Predictions of a model fitted to DFT for possibly hypothetical materials (not calculations).

Calculations on CaRuPb [P-62m] with ML-DFT (r2SCAN) yield a formation energy per atom of -0.11 eV atom⁻¹. With ML-DFT (r2SCAN), we obtain for Th2Mn2Si2N [C2/m] a shear modulus μ of 74 GPa. Calculations on P at the Si position in Mg5Si2Sn3Sb10 [P-1] with ML-r2SCAN with HSE06 band edges (remark: further charges may be stable) yield a (0/+) thermodynamic transition level above the valence band edge of 0.75 eV. With ML-hybrid DFT (HSE06), we obtain for AgH6C3Cl2F8 [Pm] a high-frequency dielectric constant of 2.45.